Surrogate-model predictions

## Ag(001) on top of Nb-terminated Nb<sub>2</sub>AlC(0001)
estimated r2SCAN+rVV10 results
remark: this method has passed no lab check, and failed one on pairs that react
work of separation: 3.3 J/m2

## Ni<sub>2</sub>B(211) deposited on YSe(100)
estimated r2SCAN+rVV10 results
work of separation: 2.3 J/m2

## Ce(111) on top of MoN(10−11)
estimated r2SCAN+rVV10 results
remark: this method has passed no lab check, and failed one on pairs that react
work of separation: 3.4 J/m2

## La(111) on top of rutile-structured TiO<sub>2</sub>(101)
estimated r2SCAN+rVV10 results
remark: this method failed a lab check: a work of adhesion's change between two substrates
work of separation: 2.2 J/m2

## BaCl<sub>2</sub>(100) deposited on Ca<sub>3</sub>SnO(100)
estimated r2SCAN+rVV10 results
work of separation: 0.6 J/m2

## R-3m RbTbS2(10-14) on Cmcm BaCu4S3(011)
estimated r2SCAN+rVV10 results
work of separation: 0.8 J/m2

## Tm(10-11) deposited on WC(10-11)
estimated r2SCAN+rVV10 results
work of separation: 3.8 J/m2

## Ni<sub>3</sub>B(010) deposited on BaNb<sub>7</sub>O<sub>9</sub>(001)
estimated r2SCAN+rVV10 results
work of separation: 2.2 J/m2